# Estimates from a network trained on simulations for materials that may not exist

Compound, Functional, Remark, Result
Si1−xGex (x = 0.90625)/Si1−xGex (x = 0.59375) interface (substrate: GaAs(001)), ML-HSE06+SOC, this method failed a lab check, valence-band edge of Si0.09375Ge0.90625 above that of Si0.40625Ge0.59375 0.21 eV
In0.6875Al0.0625Ga0.25As0.6875P0.3125/AlAs1−xSbx (x = 0.4375) interface (substrate: InP(110)), ML-HSE06+SOC, this method failed a lab check, valence-band edge of In0.6875Al0.0625Ga0.25As0.6875P0.3125 above that of AlAs0.5625Sb0.4375 -0.07 eV
InxGa1−xAs (x = 0.4375)/In0.25Al0.625Ga0.125As0.1875P0.8125 interface (substrate: In0.5Al0.5As(001)), ML-HSE06+SOC, this method failed a lab check, valence-band edge of In0.4375Ga0.5625As above that of In0.25Al0.625Ga0.125As0.1875P0.8125 0.45 eV
GaSb/Hg0.6875Mg0.3125Se0.8125Te0.1875 interface (substrate: AlSb(001)), ML-HSE06+SOC, this method failed a lab check, valence-band edge of GaSb above that of Hg0.6875Mg0.3125Se0.8125Te0.1875 0.90 eV
InxGa1−xAs (x = 0.875)/In0.25Al0.75As0.1875Sb0.8125 interface (substrate: InAs(001)), ML-HSE06+SOC, this method failed a lab check, valence-band edge of In0.875Ga0.125As above that of In0.25Al0.75As0.1875Sb0.8125 -0.25 eV
GaAs1−xSbx (x = 0.6875)/Cd0.3125Mg0.6875S0.0625Se0.9375 interface (substrate: GaAs(001)), ML-HSE06+SOC, this method failed a lab check, valence-band edge of GaAs0.3125Sb0.6875 above that of Cd0.3125Mg0.6875S0.0625Se0.9375 2.14 eV
GaAs0.5Sb0.5/In0.75Al0.25P on InP(001), ML-HSE06+SOC, this method failed a lab check, valence-band edge of GaAs0.5Sb0.5 above that of In0.75Al0.25P 0.87 eV
ZnTe/AlxGa1−xSb (x = 0.9375) interface (substrate: InP(110)), ML-HSE06+SOC, this method failed a lab check, valence-band edge of ZnTe above that of Al0.9375Ga0.0625Sb -0.52 eV
GaAs0.625P0.375/In0.625Ga0.375As on GaAs0.5625Sb0.4375(110), ML-HSE06+SOC, this method failed a lab check, valence-band edge of GaAs0.625P0.375 above that of In0.625Ga0.375As -0.07 eV
AlAs1−xSbx (x = 0.5)/ZnxMg1−xS (x = 0.375) interface (substrate: AlAs0.875P0.125(001)), ML-HSE06+SOC, this method failed a lab check, valence-band edge of AlAs0.5Sb0.5 above that of Zn0.375Mg0.625S 2.45 eV
Si1−xSnx (x = 0.09375)/In0.1875Al0.0625Ga0.75As interface (substrate: Si0.0625Ge0.9375(001)), ML-HSE06+SOC, this method failed a lab check, valence-band edge of Si0.90625Sn0.09375 above that of In0.1875Al0.0625Ga0.75As 0.02 eV
AlxGa1−xSb (x = 0.8125)/In0.5Al0.0625Ga0.4375As interface (substrate: InP(001)), ML-HSE06+SOC, this method failed a lab check, valence-band edge of Al0.8125Ga0.1875Sb above that of In0.5Al0.0625Ga0.4375As 0.56 eV
In0.4375Al0.25Ga0.3125As0.375P0.625/InxGa1−xAs (x = 0.625) interface (substrate: InP(001)), ML-HSE06+SOC, this method failed a lab check, valence-band edge of In0.4375Al0.25Ga0.3125As0.375P0.625 above that of In0.625Ga0.375As -0.29 eV
Si1−xGex (x = 0.65625)/Si1−xGex (x = 0.5) interface (substrate: Ge0.9Sn0.1(110)), ML-HSE06+SOC, this method failed a lab check, valence-band edge of Si0.34375Ge0.65625 above that of Si0.5Ge0.5 0.10 eV
In0.375Ga0.625As0.5625Sb0.4375/In0.5625Al0.3125Ga0.125As0.875Sb0.125 interface (substrate: InAs(001)), ML-HSE06+SOC, this method failed a lab check, valence-band edge of In0.375Ga0.625As0.5625Sb0.4375 above that of In0.5625Al0.3125Ga0.125As0.875Sb0.125 0.31 eV
AlN/MgxZn1−xO (x = 0.3125) interface (substrate: ZnO(0001)), ML-HSE06+SOC, this method failed a lab check, valence-band edge of AlN above that of Mg0.3125Zn0.6875O -0.17 eV